Estimates from a network trained on simulations for known or invented materials (not first-principles results).

When C$_{13}$H$_{16}$Fe (P$\bar{1}$, No. 2) is calculated with ML-r²SCAN+rVV10, the estimated E$_{g}$ is 2.9 eV. When La$_{3}$Sc$_{2}$In (Cmmm, No. 65) is calculated with ML-r2SCAN, the plasma energy is 2.6 eV. When the (100) surface of GeAs2O7 (C2) (from the bulk band edges) is calculated with ML-r²SCAN+rVV10, the IP is 10.2 eV. When BiSiTe glass (atomic ratio Bi:Si:Te = 17:67:16) is calculated with ML-r²SCAN+rVV10 (remark: a learned potential made the glass), the formation energy is 0.1 eV per atom. We ran ML-r²SCAN+rVV10 with HSE06 band edges on tetragonal HfO$_{2}$(001) contacted by tetragonal Zr$_{3}$Te(100) (remark: this method failed a lab check) and found that its n-type barrier height is 1.3 eV. We ran ML-r²SCAN+rVV10 on Ca(111) on AlN(10−10) (wurtzite structure) (remark: this method failed a lab check) and found that its work of interfacial separation per unit area is 1.7 J/m^2. We ran ML-r2SCAN on LaRh$_{2}$Ga$_{2}$ (P4/nmm, No. 129) and found that its ρ(300 K) is 64 μΩ cm. When SrHfO3/CaTiO3 on K0.5Ag0.5NbO3(001) is calculated with an ML model of a dielectric-dependent hybrid with spin–orbit coupling (remark: this method failed a lab check), the valence band offset of SrHfO$_{3}$ with respect to CaTiO$_{3}$ is -0.6 eV. We ran ML-r2SCAN on the interface between ScAs and InGaAs$_{2}$(001) and found that its areal energy density of the interface is 0.9 J/m^2. We ran ML-HSE06 with spin–orbit coupling on an AlAs$_{0.0625}$P$_{0.9375}$/In$_{0.375}$Al$_{0.3125}$Ga$_{0.3125}$P heterostructure, coherently strained to (001)-oriented GaAs (remark: this method failed a lab check) and found that its conduction band offset of In$_{0.375}$Al$_{0.3125}$Ga$_{0.3125}$P with respect to AlAs$_{0.0625}$P$_{0.9375}$ is 0.5 eV. We ran ML-r²SCAN with HSE06 band edges on a native Ca interstitial in CaMgF$_{4}$ (Cmc2$_{1}$, No. 36) (in the growth limit that most favours this defect) (remark: further charges may be stable) and found that its defect formation enthalpy with the Fermi energy at midgap is -1.9 eV. When the SrW$_{7}$(100) surface (Im$\bar{3}$m, No. 229) is calculated with ML-r2SCAN, the specific surface energy is 1.2 J/m^2. When Pd(001) in contact with BiOCl(001) is calculated with ML-r²SCAN+rVV10 with HSE06 band edges, the n-type barrier height is 0.1 eV. We ran ML-r2SCAN on PdSc/a-Al$_{2}$O$_{3}$ (remark: a learned potential made the glass) and found that its unrelaxed W$_{sep}$ is 2.9 J/m^2. When Sr$_{3}$Y$_{4}$O$_{9}$ (R3, No. 146) (T = 300 K) is calculated with ML-r2SCAN, the monoisotopic lattice thermal conductivity is 3 W/m-K. When KRbNa$_{2}$Ca$_{2}$Si$_{34}$ (I$\bar{4}$3m, No. 217) is calculated with ML-r2SCAN, the bulk modulus B$_{0}$ is 79 GPa.